# Predictions of a model fitted to DFT for known or invented materials

| Compound | Space group | Theory | net magnetization [T] |
|---|---|---|---|
| Co9Ga8Bi2 | C2/m | ML-r²SCAN | 0.027 |
| Cr4Cd2In6Se16S | C2/m | ML-r²SCAN | 0.072 |